Calculated results with some random noise added

approximate HSE06 gives the complex formed by Zn substituting for Ga and Te substituting for Sb in GaSb a binding energy (positive if they attract) (Te_Sb(+1) + Zn_Ga(-1) → Te_Sb–Zn_Ga(0)) of 0.32 eV. approximate HSE06 gives O on C's site next to O on C's site in C [Fd-3m] a transition level below conduction band (-1/-2) of 0.3 eV. approximate r2SCAN gives Pd migration by the interstitial mechanism in SiGe [F-43m] (ordered zinc-blende, charge 0) a migration barrier (in all three dimensions) of 0.02 eV. approximate HSE06 gives the complex formed by an O vacancy and Al substituting for Hf in baddeleyite-type HfO2 (remark: at or just beyond a band edge in HSE06) a transition level above valence band (-2/-3) of 5.92 eV. approximate HSE06 gives the complex formed by interstitial N and an interstitial H atom in AlN a binding energy (positive if they attract) (H_i(-1) + N_i(-1) → H_i–N_i(-2)) of -0.39 eV. approximate r2SCAN predicts that V_Al-mediated Ga_Al diffusion in AlAs (q=-3) has a migration barrier (in all three dimensions) of 1.73 eV. approximate HSE06 predicts that the complex formed by Ti substituting for Si and Si on the N site in β-Si3N4 has a transition level above valence band (+1/0) of 2.62 eV. approximate r2SCAN gives Co migration by the interstitial mechanism in Al2O3 [R-3c] (corundum, charge +1, unpaired electrons: 2) a migration barrier (within the (0 0 1) plane) of 2.82 eV.